These calculated values have been blurred a little, so none is exact

Compound  Space group  Case  Method  Remark  Binding energy (Fermi level at the valence band's top) [eV]
wurtzite GaN  P63mc  Li occupying one Ga site and Be occupying one Ga site on neighbouring sites  approximate HSE06  the host may rearrange around Be_Ga–Li_Ga(+1)  1.27